{"formula": "interface of β-Ga0.75Al1.25O3 with β-Al0.5In0.25Ga1.25O3 (substrate: β-Al0.5Ga1.5O3(010))", "xc": "an ML model of a dielectric-dependent hybrid + SOC", "remark": "this method failed a lab check", "valence band step from β-Al0.5In0.25Ga1.25O3 to β-Al1.25Ga0.75O3 [eV]": -0.18}
{"formula": "interface of β-Ga1.5In0.5O3 with β-Ga1.75Al0.25O3 (substrate: β-Al1.5Ga0.5O3(001))", "xc": "an ML model of a dielectric-dependent hybrid + SOC", "remark": "this method failed a lab check", "valence band step from β-Al0.25Ga1.75O3 to β-In0.5Ga1.5O3 [eV]": 0.22}
{"formula": "interface of β-BiGa0.5In0.5O3 with β-AlGaO3 (substrate: β-Ga2O3(−201))", "xc": "an ML model of a dielectric-dependent hybrid + SOC", "remark": "this method failed a lab check", "valence band step from β-AlGaO3 to β-BiIn0.5Ga0.5O3 [eV]": 1.33}
{"formula": "PbHfO3/La0.5Bi0.5In0.5Y0.5O3 on LaSc0.5In0.5O3(001)", "xc": "an ML model of a dielectric-dependent hybrid + SOC", "remark": "this method failed a lab check", "valence band step from La0.5Bi0.5In0.5Y0.5O3 to PbHfO3 [eV]": 0.09}
{"formula": "SrZr0.5Hf0.5O3/SrZr0.5Sn0.5O3 on SrSnO3(001)", "xc": "an ML model of a dielectric-dependent hybrid + SOC", "remark": "this method failed a lab check", "valence band step from SrZr0.5Sn0.5O3 to SrZr0.5Hf0.5O3 [eV]": 0.18}
{"formula": "interface of β-In0.25Al0.75GaO3 with β-Al1.5In0.25Ga0.25O3 (substrate: β-Al0.75In0.25GaO3(−201))", "xc": "an ML model of a dielectric-dependent hybrid + SOC", "remark": "this method failed a lab check", "valence band step from β-Al1.5In0.25Ga0.25O3 to β-Al0.75In0.25GaO3 [eV]": 0.25}
{"formula": "β-In0.25Ga1.75O3/β-Al1.5Ga0.5O3 on β-In0.25Ga1.75O3(−201)", "xc": "an ML model of a dielectric-dependent hybrid + SOC", "remark": "this method failed a lab check", "valence band step from β-Al1.5Ga0.5O3 to β-In0.25Ga1.75O3 [eV]": 0.40}
{"formula": "interface of BiScO3 with K0.5Na0.5Ta0.75Nb0.25O3 (substrate: Sr0.5Ca0.5GeO3(001))", "xc": "an ML model of a dielectric-dependent hybrid + SOC", "remark": "this method failed a lab check", "valence band step from K0.5Na0.5Ta0.75Nb0.25O3 to BiScO3 [eV]": 1.25}
{"formula": "interface of LaLuO3 with KNb0.5Ta0.5O3 (substrate: YInO3(001))", "xc": "an ML model of a dielectric-dependent hybrid + SOC", "remark": "this method failed a lab check", "valence band step from KTa0.5Nb0.5O3 to LaLuO3 [eV]": 0.29}
{"formula": "interface of PbTi0.75Hf0.25O3 with PbSnO3 (substrate: SrTiO3(001))", "xc": "an ML model of a dielectric-dependent hybrid + SOC", "remark": "this method failed a lab check", "valence band step from PbSnO3 to PbHf0.25Ti0.75O3 [eV]": 0.52}
{"formula": "interface of Ba0.5Ca0.5Hf0.25Sn0.75O3 with BaTiO3 (substrate: GdYO3(001))", "xc": "an ML model of a dielectric-dependent hybrid + SOC", "remark": "this method failed a lab check", "valence band step from BaTiO3 to Ba0.5Ca0.5Hf0.25Sn0.75O3 [eV]": -0.97}
{"formula": "interface of PbTiO3 with K0.5Ag0.5Nb0.75Sb0.25O3 (substrate: K0.5Ag0.5TaO3(001))", "xc": "an ML model of a dielectric-dependent hybrid + SOC", "remark": "this method failed a lab check", "valence band step from K0.5Ag0.5Nb0.75Sb0.25O3 to PbTiO3 [eV]": 0.99}
{"formula": "interface of β-Ga2O3 with β-Ga0.75Al1.25O3 (substrate: β-Al0.25In0.25Ga1.5O3(−201))", "xc": "an ML model of a dielectric-dependent hybrid + SOC", "remark": "this method failed a lab check", "valence band step from β-Al1.25Ga0.75O3 to β-Ga2O3 [eV]": 0.26}
{"formula": "KNbO3/Y0.5Bi0.5GaO3 on SrZrO3(001)", "xc": "an ML model of a dielectric-dependent hybrid + SOC", "remark": "this method failed a lab check", "valence band step from Y0.5Bi0.5GaO3 to KNbO3 [eV]": -0.34}
{"formula": "interface of β-AlGaO3 with β-Ga2O3 (substrate: β-Al1.5In0.25Ga0.25O3(−201))", "xc": "an ML model of a dielectric-dependent hybrid + SOC", "remark": "this method failed a lab check", "valence band step from β-Ga2O3 to β-AlGaO3 [eV]": -0.22}
{"formula": "interface of Pb0.5Ba0.5TiO3 with Ba0.5Pb0.5Zr0.5Ge0.5O3 (substrate: SrTiO3(001))", "xc": "an ML model of a dielectric-dependent hybrid + SOC", "remark": "this method failed a lab check", "valence band step from Ba0.5Pb0.5Zr0.5Ge0.5O3 to Ba0.5Pb0.5TiO3 [eV]": 0.42}